Estimated by a model fitted to DFT

* wurtzite ZnO, mobile interstitial S [-2]: surrogate HSE06 activation energy for migration 0.97 eV
* bulk 2H-MoS2, nearest-neighbor pair of hafnium in place of one molybdenum atom and an arsenic atom occupying a sulfur site: estimated HSE06 association energy for As_S(-1) + Hf_Mo(-2) → As_S–Hf_Mo(-3) -1.05 eV
* SiC, I substituting Si and migrating via a Si vacancy in charge state +3, 4H: surrogate r2SCAN hopping barrier for long-range diffusion 6.04 eV
* α-quartz SiO2 (space group P3221), Mg on Si's site next to interstitial vanadium (V, which isn't a vacancy): surrogate HSE06 complex binding energy ((Mg_Si–vanadium_i)• formed from Mg_Si′ + vanadium_i••, > 0 is attractive) 4.24 eV
* hexagonal La2O3 (space group P-3m1), first-neighbour pair formed by the Ca_La substitutional defect and C occupying one La site: ML-predicted HSE06 binding energy when E_F lies at mid-gap 0.42 eV
* Ga2O3 (space group C2/m), As_O–V_O complex with charge -1, β-phase: surrogate HSE06 activation energy for migration 3.83 eV
* GaP, As interstitial in the -1 charge state, zinc-blende: ML-estimated HSE06 migration barrier 0.92 eV
* wurtzite AlN, antimony replacing an aluminum atom beside a calcium atom occupying an aluminum site: ML-estimated HSE06 (remark: shallow levels aren't counted) transition level above valence band (+2/+1) 0.25 eV
* sinoite (Si2N2O), one Zn atom in place of a host Si atom and a vacancy left by a missing Si atom on neighbouring sites: ML-HSE06 (remark: shallow levels aren't counted) (-5/-6) level measured from the valence band maximum 5.22 eV
* ceria (CeO2), N on O's site next to interstitial Ni: ML-estimated HSE06 charge-conserving binding energy for N_O(+5) + Ni_i(+2) → N_O–Ni_i(+7) -0.88 eV
* monoclinic HfO2, H atom at an interstitial site beside a Ti atom occupying a Hf site: ML-HSE06 reaction energy gain for Ti_Hf(-2) + H_i(-1) → Ti_Hf–H_i(-3) -0.36 eV
* cubic AlAs, Ge_Al-F_i pair: ML-predicted HSE06 stabilization energy of the pair in Ge_Al(+1) + F_i(-1) → Ge_Al–F_i(0) 0.46 eV